Estimated by a model fitted to DFT

compound & theory & remark & work of separation [J/m²] \\
\hline
Fm-3m LaS(100) on Cmcm VB(010) & ML-r2SCAN+rVV10 & - & 2.26 \\
SiO$_2$(001) (α-cristobalite type)/Pt$_3$Sn(111) interface & ML-r2SCAN+rVV10 & this method failed a lab check: a work of adhesion's change between two substrates & 1.58 \\
trigonal Pr$_2$O$_2$Se(0001)/tetragonal BaTiO$_3$(100) junction & ML-r2SCAN+rVV10 & - & 1.43 \\
cubic AlAs(110)/orthorhombic perovskite NdRhO$_3$(001) junction & ML-r2SCAN+rVV10 & - & 2.45 \\
hexagonal TaSi$_2$(0001)/orthorhombic YGe(010) junction & ML-r2SCAN+rVV10 & - & 2.87 \\
Ru(0001) on B2O3(01−11) (trigonal boria structure) & ML-r2SCAN+rVV10 & this method failed a lab check: a work of adhesion's change between two substrates & 0.55 \\
antifluorite Ir$_2$P(111)/orthorhombic Ru$_5$Si$_3$(010) junction & ML-r2SCAN+rVV10 & - & 3.8 \\
tetragonal Ni$_3$P(110)/B3 AlSb(100) junction & ML-r2SCAN+rVV10 & this method failed a lab check: work of separation & 1.78 \\
monoclinic Cu$_6$Sn$_5$(001)/cubic ZrC(100) junction & ML-r2SCAN+rVV10 & - & 2.07 \\
P63/mmc ZrNi3(10-10) on Fm-3m PbSe(111) & ML-r2SCAN+rVV10 & this method failed a lab check: work of separation & 2.07 \\
P6/mmm LaGa2(0001) on Fm-3m Rb2PbCl6(111) & ML-r2SCAN+rVV10 & this method failed a lab check: work of separation & 3.57 \\
R-3m Sr3V2O8(01-12) on Fm-3m MgS(100) & ML-r2SCAN+rVV10 & - & 0.83 \\
AlB2-type ThNi$_2$(0001)/cubic YPt$_3$(110) junction & ML-r2SCAN+rVV10 & - & 4.49 \\
tetragonal CrO$_2$(110)/cubic CuI(100) junction & ML-r2SCAN+rVV10 & this method failed a lab check: work of separation & 0.69 \\
W5Si3-type V$_5$Si$_3$(110)/tetragonal Nb$_4$O$_5$(100) junction & ML-r2SCAN+rVV10 & - & 4.09 \\
P63/mmc Ti2InN(0001) on R-3m RbErO2(10-14) & ML-r2SCAN+rVV10 & this method failed a lab check: work of separation & 1.53 \\